Approximate values from a learned model (not first-principles results).

the strontium lanthanum silver telluride SrLaAgTe$_{3}$ (C2/c, no. 15) was studied in ML-r2SCAN+rVV10, where its heat of formation equals -1.47 eV/atom.
Within ML-r2SCAN+rVV10 with HSE06 band edges, the nickel (111)/tungsten diselenide monolayer contact (remark: this method failed a lab check) is found to have a φ$_{Bn}$ of 0.83 eV.
Within ML-r2SCAN meta-GGA, the lutetium scandium chromium oxide Lu$_{2}$ScCr$_{3}$O$_{9}$ (Pmmn, no. 59) (absolute temperature 300 K) is found to have a monoisotopic lattice thermal conductivity of 6.2 W/(m·K).
amorphous Si44Ta42Sr14 oxide was studied in ML-r2SCAN meta-GGA (remark: a learned potential made the glass), where its energy of formation equals -3.01 eV/atom.
Pr2SiO4Te (Pbcm) was studied in ML-r2SCAN meta-GGA, where its electron band mass equals 1.56 mₑ.
melt-quenched amorphous B-O-N (N/(N+O) = 0.46) was studied in ML-r2SCAN+rVV10 (remark: a learned potential made the glass), where its density equals 2.07 g/cm3.
Within ML-r2SCAN+rVV10 with HSE06 band edges, P63/mmc Mg(10-10) on Fm-3m CaO(100) (remark: this method failed a lab check) is found to have a φ$_{Bn}$ of 1.40 eV.
a film of pentatungsten trisilicide on zinc oxide (10-10) was studied in ML-r2SCAN with HSE06 band edges (remark: this method failed a lab check), where its φ$_{Bn}$ equals -0.11 eV.
a film of LaIr$_{5}$ on Ga$_{2}$AsSb (110) was studied in ML-r2SCAN with HSE06 band edges (remark: this method failed a lab check), where its φ$_{Bn}$ equals 0.11 eV.
the barium scandium niobium oxide Ba$_{3}$Sc$_{2}$Nb$_{4}$O$_{17}$ (Pc, no. 7) was studied in ML-r2SCAN meta-GGA, where its modulus of rigidity equals 58 GPa.
calcium nitride(11-20) (R3m, no. 160) was studied in ML-r2SCAN meta-GGA, where its γ$_{surf}$ equals 0.95 J m⁻².
Within ML-r2SCAN+rVV10, melt-quenched amorphous TaZrTiO$_{x}$ (Ta:Zr:Ti = 45:36:19) (remark: a learned potential made the glass) is found to have a formation energy E$_{f}$ of -3.30 eV/atom.